Crystal, Symmetry, Functional, Bulk over shear modulus
TiRh3, P4/mmm, ML-r2SCAN meta-GGA, 1.85
Sc2CaZn, P4/mmm, ML-r2SCAN meta-GGA, 1.55
La3TcSiSe7, P63, ML-r2SCAN+rVV10, 2.09
Mg2Te3, R-3, ML-r2SCAN meta-GGA, 1.83
BaV2F12, C2, ML-r2SCAN+rVV10, 2.81
HfTaV3Se4S3, I-4, ML-r2SCAN meta-GGA, 1.68
CaNb3S6, P6322, ML-r2SCAN meta-GGA, 1.52
Ta8Ti2V50Ga2Ru, I-43m, ML-r2SCAN meta-GGA, 3.39
La4Co3Si, Pmm2, ML-r2SCAN meta-GGA, 3.18
Sr2ScMnIn2, P-6m2, ML-r2SCAN meta-GGA, 1.61
Zr4Ni10GePb2S, Pmma, ML-r2SCAN meta-GGA, 2.37
HfTiO4, I41md, ML-r2SCAN meta-GGA, 2.12